Surrogate-model predictions for known or invented materials (not first-principles results)

Q: What does ML-r2SCAN meta-GGA give for Cu$_{3}$Ag$_{3}$Te$_{2}$F$_{4}$ (space group Immm) (remark: probably metallic, and in good metals electrons carry most of the heat)?
A: The theoretical minimum κ$_{L}$ is 0.512 W m⁻¹ K⁻¹.

Task: estimate the ML-r2SCAN meta-GGA result for InGaTeO$_{6}$ (space group P-31c).
Answer: theoretical minimum κ$_{L}$ 1.51 W m⁻¹ K⁻¹

Q: What does ML-r2SCAN meta-GGA give for PuMg$_{7}$In$_{4}$B$_{22}$ (space group P6/mmm) (remark: probably metallic, and in good metals electrons carry most of the heat)?
A: The theoretical minimum κ$_{L}$ is 1.86 W m⁻¹ K⁻¹.

Task: estimate the ML-r2SCAN meta-GGA result for CaZn$_{3}$Al$_{4}$ (space group P4/mmm) (remark: probably metallic, and in good metals electrons carry most of the heat).
Answer: theoretical minimum κ$_{L}$ 1.00 W m⁻¹ K⁻¹